1. Pt₉Zn₂Ge (space group P4/mmm, no. 123): ML-r²SCAN imaginary part of the interband dielectric function at 2 eV 38.8
2. EuAuGa2Al (space group Imm2): ML-r²SCAN imaginary part of the interband dielectric function at 2 eV 21.6
3. LaPdPb (space group P6̄2m, no. 189): ML-r²SCAN imaginary part of the interband dielectric function at 2 eV 19.4
4. TiTaGaC (space group P6̄m2, no. 187): ML-r²SCAN imaginary part of the interband dielectric function at 2 eV 17.7
5. Y₈Ge₃OTe₄ (space group R3̄m, no. 166): ML-r²SCAN imaginary part of the interband dielectric function at 2 eV 10.1
6. Ba₄InSi (space group P1̄, no. 2): ML-r²SCAN imaginary part of the interband dielectric function at 2 eV 13.0
7. RhPd3Zn4 (space group Pmmm): ML-r²SCAN imaginary part of the interband dielectric function at 2 eV 15.8
8. Mn₄Rh₇Ge₆ (space group C2, no. 5): ML-r²SCAN imaginary part of the interband dielectric function at 2 eV 20.4
9. Ti4GaSi (space group P4/mcc): ML-r²SCAN imaginary part of the interband dielectric function at 2 eV 20.3
10. Au₄As₃ (space group Cmcm, no. 63): ML-r²SCAN imaginary part of the interband dielectric function at 2 eV 19.8
11. AuInGa₃ (space group P2₁/m, no. 11): ML-r²SCAN imaginary part of the interband dielectric function at 2 eV 28.1
12. Ba₂SnAl₇ (space group R3m, no. 160): ML-r²SCAN imaginary part of the interband dielectric function at 2 eV 30.1